Estimated by a model fitted to DFT

Compound, Method, Remark, Work of separation [J/m²]
R-3m KPrO2(0001) on P-3m1 SrMg2N2(0001), surrogate r2SCAN+rVV10, -, 0.45
Fm-3m CsF(110) with a Pm-3m Ti₃AlC(100) overlayer, surrogate r2SCAN+rVV10, this method failed a lab check: work of separation, 0.9
P4/mmm PdHg(101) on R-3m Y2C(0001), surrogate r2SCAN+rVV10, -, 2.75
C2/m Nb2Se(001) on P63mc CdS(11-20), surrogate r2SCAN+rVV10, this method failed a lab check: work of separation, 0.62
Pnma NiGe(011) on Pmn21 AgCd2GaS4(110), surrogate r2SCAN+rVV10, this method failed a lab check: work of separation, 0.95
Ag(001)/rock salt-structured ZrN(110) stack, surrogate r2SCAN+rVV10, "this method has passed no lab check, and failed one on pairs that react", 2.11
I41/amd TiO2(112) on Fm-3m NaCl(100), surrogate r2SCAN+rVV10, -, 0.53
Pm-3m PrHg(100) on P4/mmm TiAl(110), surrogate r2SCAN+rVV10, -, 2.43
R3m RbIO3(11-20) on I41/a CaZnF4(112), surrogate r2SCAN+rVV10, -, 0.73
R-3m Ba₃As₂O₈(01-12) with a Fddd RuGa₂(111) overlayer, surrogate r2SCAN+rVV10, -, 0.85
Al3Sc(111) on B-ended TaB2(0001) (aluminium diboride structure), surrogate r2SCAN+rVV10, "this method has passed no lab check, and failed one on pairs that react", 2.82
Im-3m Cs(110) with a P4/mmm FeNi(100) overlayer, surrogate r2SCAN+rVV10, -, 0.95
Fm-3m Au(111) on Cmce Ga(001), surrogate r2SCAN+rVV10, -, 1.74
Fm-3m BaS(100) with a P6₃/mmc Tc(10-10) overlayer, surrogate r2SCAN+rVV10, this method failed a lab check: work of separation, 1.62
Pa-3 ZnSe₂(110) with a Cmcm Pd₃S(001) overlayer, surrogate r2SCAN+rVV10, this method failed a lab check: work of separation, 1.67
I4/mmm Bi₂O₂Te(112) with a P6₃mc CdSe(11-20) overlayer, surrogate r2SCAN+rVV10, -, 0.36